# Machine-learning estimates for materials that may not exist (not simulated directly)

| Compound | Space group | Functional | Real part of the dielectric function at 633 nm |
|---|---|---|---|
| Yb9Sm2GaAg6 | P1 | ML-r2SCAN | -6.4 |
| Ta4AlC3 | P63/mmc | ML-r2SCAN | 11.3 |
| SrAlB14 | Imma | ML-r2SCAN | 6.4 |
| ordered TaAl₄.₅Ga₁.₅Rh | P2 | ML-r2SCAN | 9.8 |
| LaMg14Ni | Amm2 | ML-r2SCAN | -23.4 |
| SrLa₂Sn₉ | P4/mmm | ML-r2SCAN | -21.9 |
| Ca₄Mg₃Co₃Cu₄ | P-4 | ML-r2SCAN | -9.2 |
| Ba₄AuGa | P4/mmm | ML-r²SCAN+rVV10 | -5.1 |
| Hf₂NbSi | P4/mmm | ML-r2SCAN | 2.0 |
| TiCoZn₂ | Pmmn | ML-r2SCAN | 1.9 |
| Mg₁₄TiSi | Amm2 | ML-r2SCAN | -25.0 |
| Pt₂SbTe | P-6m2 | ML-r2SCAN | -13.2 |
| SrCe₇MgGa₃Tc₂ | P1 | ML-r2SCAN | 1.1 |
| Nb₂Cu₆Ni₃Pt₄Rh₁₂ | Pmmm | ML-r2SCAN | -14.7 |
| Ti8Si2Sn4Ir4O17 | Pm | ML-r2SCAN | 6.5 |
| Rb₄Sr₃Mg₃Sc₂Rh₄ | P-3m1 | ML-r2SCAN | -2.3 |
| ZrPdAs2 | P4/nmm | ML-r2SCAN | -3.7 |
| V6PtY | Pm-3 | ML-r2SCAN | -5.9 |
| Ru₂AuSn | Fm-3m | ML-r2SCAN | 0.8 |
| SnCu₂Te₄ | Cmcm | ML-r²SCAN+rVV10 | 2.1 |
| Y4MgGePt3 | Pm | ML-r2SCAN | -1.4 |
| HfTiAl | P63/mmc | ML-r2SCAN | 4.9 |
| Ca₄PtZn₃ | Pmm2 | ML-r2SCAN | -9.2 |
| Ra4O3F | Pm-3m | ML-r2SCAN | 1.2 |